formula & space group & case & theory & remark & result \\
\hline
YbAl$_{2}$Cl$_{8}$ & Cccm, orthorhombic & - & ML-r2SCAN+rVV10 & - & hole mass 48 m_0 \\
PbS$_{2}$ & P3$_{2}$21, trigonal & - & ML-r2SCAN+rVV10 & - & bulk elastic modulus 23.1 GPa \\
Ce$_{5}$Y$_{3}$N$_{8}$ & R-3m, rhombohedral & (10-14) face & ML-r2SCAN & - & work function φ 1.82 eV \\
Ti2GaSi & P21 & - & ML-r2SCAN & - & bulk elastic modulus 140 GPa \\
AgMgGaSe$_{3}$ & Cm, monoclinic & - & ML-HSE06 & - & electronic dielectric constant 5.84 \\
Sc3RuC4 on CdTe(001) & - & - & ML-r2SCAN with HSE06 band edges & this method failed a lab check & E$_{c}$ − E$_{F}$ at the interface 0.16 eV \\
CrPSe$_{3}$Te & P-42m, tetragonal & - & ML-HSE06 & - & electronic dielectric constant 8.1 \\
fcc Pt(111)/tetragonal Sr$_{4}$As$_{2}$O(101) stack & - & - & ML-r2SCAN+rVV10 & this method failed a lab check & work of separation 2.09 J/m2 \\